Estimates, from a fitted model

For each compound: ML-estimated highest phonon frequency [cm⁻¹]; ML-estimated thermal conductivity [W/(m K)]; ML-estimated θ_D [K]
SrC2(BrN)2, 1900 1.4 198
praseodymium tungsten carbide PrWC2, 880 12 373
Ca3Si5, 430 16 456
barium gold nitride BaAuN, 580 2.2 183
Tl2MnF6, 580 0.8 163
gadolinium chromium iodide GdCrI3, 220 0.8 131
Ba2SrTeO6, 750 1.7 368
Ba2ZnP2, 290 1.3 242
AlBi3GeO7, 850 1.4 315
LaGa2TeCl7, 380 0.64 173
cerium titanium boride CeTiB2, 690 16 485
Br6Cs2Hf0.99W0.01, 210 0.53 120
Ba3Er2O5Br2, 560 1.7 260
CuSe2F, 330 1.5 216
potassium rubidium platinum carbide KRbPtC2, 1800 2.5 211
calcium iridium rhodium oxide CaIr0.37Rh0.63O3, 680 3.2 425
Re2Se2O13, 1100 3.5 257
ZrAsF, 380 4.1 353
NbH4BrO4, 3300 1.6 287
LiSiB2SeN3, 1300 10 580
iron nickel carbide Fe2Ni3C, 580 18 379
BaGe2(BO4)2, 1100 3.4 455
Lu3Ga5O12, 770 7.4 505
yttrium titanium sulfide YTiS, 330 10 360
Ca2NaClO6, 980 1.8 436
K6Mg3Sb8Se18, 270 0.73 173
Ag2CdI4, 140 0.33 91.0
lithium silicide LiSi6, 510 12 581
La2AlAsO7, 880 2.3 449
Al3Cr3W2S2Cl26, 590 0.9 178
lutetium dysprosium fluoride Lu0.9Dy0.1F3, 550 2.9 345
Mg8B5N10Cl, 1800 6.2 600